Machine-learned estimates follow: all values approximate what the named method would give, and none is a calculation or measurement. Some random noise has been added.

This section concerns Ge with one Pd atom in place of a host Ge atom sitting right next to substitutional Mn (remark: all defects neutral), whose binding energy in ML-HSE06 is about 0.9 eV.
In ML-HSE06, the pair binding energy associated with SiGe, ordered as zinc blende (the real alloy is random) containing the Cr_Ge substitutional defect and the F-on-Si substitution as nearest neighbours (remark: all defects neutral) is 2.0 eV.
For a cluster of one Sb and three As substituted next to a vacancy in Ge, the ML-HSE06 total binding energy (energy released on assembling the neutral cluster from isolated neutral defects) is 6.2 eV.
The ML-HSE06 binding energy (neutral pair relative to its separate neutral parts, positive if bound) for the first-neighbour pair formed by interstitial Al and Mn on the Ge sublattice in germanium is 2.5 eV.
For the defect in germanium made by adding an extra Pt atom between lattice sites to the vacancy-centred B2V cluster (remark: all defects neutral), the ML-HSE06 incremental interstitial binding energy is 4.4 eV.
ML-HSE06 predicts the stepwise interstitial binding energy for the defect in silicon made by adding Al at an interstitial site to the Zn3V cluster (remark: all defects neutral) to be 3.1 eV.
At the ML-HSE06 level, the binding energy (separated minus paired, all defects neutral) for an extra Cr atom between lattice sites in the first coordination shell of Zr at a site normally held by Si in Si (Fd-3m) is 1.2 eV.
Evaluating the sequential binding energy (energy with which the preformed neutral cluster holds one further neutral interstitial) for the Ni_i defect attached to a single Ga3V defect in Si with ML-HSE06 gives 1.88 eV.
